Estimated by a model fitted to DFT

KNbO₃(010) [Amm2] covered by KMgF₃(100) [Pm3̄m]
functional: ML-estimated r2SCAN+rVV10
ideal work of separation (W_sep): 0.81 J/m²

LuNbO₄(110) [C2/c] covered by BaPd(010) [Cmcm]
functional: ML-estimated r2SCAN+rVV10
remark: this method failed a lab check: work of separation
ideal work of separation (W_sep): 1.15 J/m²

LaH₂(110) [Fm3̄m] covered by CoB(210) [Pnma]
functional: ML-estimated r2SCAN+rVV10
ideal work of separation (W_sep): 2.04 J/m²

Cmcm BaPd(010) on Fd-3m LiGa(111)
functional: ML-estimated r2SCAN+rVV10
ideal work of separation (W_sep): 0.89 J/m²

TaTe₂(201̄) [C2/m] covered by ScPt(110) [Pm3̄m]
functional: ML-estimated r2SCAN+rVV10
ideal work of separation (W_sep): 1.42 J/m²

W₂C(101) [Pbcn] covered by Er(0001) [P6₃/mmc]
functional: ML-estimated r2SCAN+rVV10
ideal work of separation (W_sep): 4.3 J/m²

MgPd(110) [Pm3̄m] covered by ThP(100) [Fm3̄m]
functional: ML-estimated r2SCAN+rVV10
ideal work of separation (W_sep): 1.72 J/m²

Ti₅Te₄(100) [I4/m] covered by Cu₂GeTe₃(010) [Imm2]
functional: ML-estimated r2SCAN+rVV10
ideal work of separation (W_sep): 0.44 J/m²

ScPtSb(110) [F4̄3m] covered by NbN(101̄2) [P6̄m2]
functional: ML-estimated r2SCAN+rVV10
remark: this method failed a lab check: work of separation
ideal work of separation (W_sep): 2.69 J/m²

Ca(111) on IrO2(101) (rutile structure)
functional: ML-estimated r2SCAN+rVV10
remark: this method has passed no lab check, and failed one on pairs that react
separation work: 3.94 J/m²

WSe₂(0001) [P6₃/mmc] covered by Au(110) [Fm3̄m]
functional: ML-estimated r2SCAN+rVV10
remark: this method failed a lab check: work of separation
ideal work of separation (W_sep): 0.85 J/m²

InN(112̄0) [P6₃mc] covered by Cu₂ZnGeTe₄(100) [I4̄]
functional: ML-estimated r2SCAN+rVV10
ideal work of separation (W_sep): 1.04 J/m²

ScPdSb(100) [F4̄3m] covered by TaRu(101) [P4/mmm]
functional: ML-estimated r2SCAN+rVV10
remark: this method failed a lab check: work of separation
ideal work of separation (W_sep): 2.62 J/m²

Rh(100) [Fm3̄m] covered by HfSi(110) [Pnma]
functional: ML-estimated r2SCAN+rVV10
ideal work of separation (W_sep): 5.18 J/m²

PmPo(100) [Fm3̄m] covered by NbP(103) [I4₁md]
functional: ML-estimated r2SCAN+rVV10
ideal work of separation (W_sep): 1.49 J/m²

CoPt(001) [P4/mmm] covered by Zr₅Si₃(101̄0) [P6₃/mcm]
functional: ML-estimated r2SCAN+rVV10
ideal work of separation (W_sep): 5.04 J/m²